Surrogate-model predictions

Compound & Method & Remark & Work of separation [J/m²] \\
\hline
P21/m Ir4Si5(001) on Cmc21 Mg2PN3(100) & estimated r2SCAN+rVV10 & this method failed a lab check: work of separation & 1.88 \\